# Estimates from a network trained on simulations for materials that may not exist (not first-principles results)

When Ba2SnO4(001) grown on Ta3N5(001) is calculated with ML-r²SCAN+rVV10 with HSE06 band edges, the band offset VBM(Ba2SnO4) − VBM(Ta3N5) is -1.95 eV.

We ran ML-r²SCAN+rVV10 with HSE06 band edges on ScNiSb(110) grown on Si(110) and found that its band offset VBM(ScNiSb) − VBM(Si) is 0.41 eV.

When P-4m2 InGaP2(100) [zincblende (110)] on R-3m RbYS2(10-14) is calculated with ML-r²SCAN+rVV10 with HSE06 band edges, the band offset VBM(InGaP2) − VBM(RbYS2) is 1.19 eV.

We ran ML-r²SCAN+rVV10 with HSE06 band edges on P-3m1 SrZn2As2(10-11) on Pnma AlO2H(100) and found that its band offset VBM(SrZn2As2) − VBM(AlO2H) is 4.65 eV.

We ran ML-r²SCAN+rVV10 with HSE06 band edges on Si(100) grown on Ge2As2Te5(0001) and found that its band offset VBM(Si) − VBM(Ge2As2Te5) is -0.29 eV.

We ran ML-r²SCAN+rVV10 with HSE06 band edges on Sr3Sn2O7(100) grown on SnO2(101), fit 2 and found that its band offset VBM(Sr3Sn2O7) − VBM(SnO2) is 0.05 eV.

When InGaO3(11-20) grown on Cu2SiS3(010) is calculated with ML-r²SCAN+rVV10 with HSE06 band edges, the band offset VBM(InGaO3) − VBM(Cu2SiS3) is -2.61 eV.

When InF3(01-12) grown on ZrSiO4(110) is calculated with ML-r²SCAN+rVV10 with HSE06 band edges, the band offset VBM(InF3) − VBM(ZrSiO4) is -1.85 eV.

When HfS3(001) grown on cubic La2O3(110) is calculated with ML-r²SCAN+rVV10 with HSE06 band edges, the band offset VBM(HfS3) − VBM(La2O3) is -0.84 eV.

When GeSe(001) grown on cubic ZnS(110) is calculated with ML-r²SCAN+rVV10 with HSE06 band edges, the band offset VBM(GeSe) − VBM(ZnS) is 1.34 eV.

We ran ML-r²SCAN+rVV10 with HSE06 band edges on Pnma BaCO3(100) on I4/mmm Sr3Ti2O7(001) and found that its band offset VBM(BaCO3) − VBM(Sr3Ti2O7) is -1.55 eV.

When NaScO2(0001) grown on BaZnO2(01-12) is calculated with ML-r²SCAN+rVV10 with HSE06 band edges, the band offset VBM(NaScO2) − VBM(BaZnO2) is -0.01 eV.

We ran ML-r²SCAN+rVV10 with HSE06 band edges on YNiSb(110) grown on Rb2S3(100) and found that its band offset VBM(YNiSb) − VBM(Rb2S3) is 1.26 eV.

When P-3m1 CaMg2N2(0001) on Im-3 IrP3(110) is calculated with ML-r²SCAN+rVV10 with HSE06 band edges, the band offset VBM(CaMg2N2) − VBM(IrP3) is -1.42 eV.

We ran ML-r²SCAN+rVV10 with HSE06 band edges on Sr3V2O8(0001) grown on Ge(100) and found that its band offset VBM(Sr3V2O8) − VBM(Ge) is -3.92 eV.

We ran ML-r²SCAN+rVV10 with HSE06 band edges on hexagonal CdS(11-20) grown on ZnAl2Se4(100) and found that its band offset VBM(CdS) − VBM(ZnAl2Se4) is 0.36 eV.